Estimates, from a fitted model

# ML-estimated band gap [eV]; ML-estimated Debye temperature [kelvin]; ML-estimated volume per atom [Å³]
CoBr<sub>2</sub>O<sub>6</sub>, 3.7, 246, 14.70
Li<sub>4.66</sub>Ga<sub>0.34</sub>TeO<sub>6</sub>, 4.7, 570, 9.17
BaAg<sub>0.12</sub>Li<sub>1.88</sub>SnS<sub>4</sub>, 2.9, 268, 23.4
Sn3AsSe4F, 1.4, 180, 25.4
Li<sub>0.8</sub>Zn<sub>0.2</sub>Ge<sub>1.75</sub>Ga<sub>0.25</sub>N<sub>3</sub>, 3.6, 615, 11.40
K<sub>2</sub>Lu<sub>4</sub>TaBi<sub>5</sub>O<sub>17</sub>, 2.9, 283, 15.22
RbSb(SO<sub>4</sub>)<sub>2</sub>, 4.6, 255, 15.10
Dy<sub>0.7</sub>Lu<sub>0.3</sub>VO<sub>4</sub>, 3.6, 411, 13.30